Estimates, from a fitted model

ML-estimated band-gap energy [electronvolts]:
Sc0.92Y0.08I3 (space group R-3, #148), 2.59
Ge5O3, 1.51
Cs2Cd0.32Hg5.68S7, 1.66
BCa6NO10, 4.37
Yb2ZnSe4, 1.82
Cu3HfRb2F12, 3.85
NaNdS3, 2.36
SmLa7O12, 5.22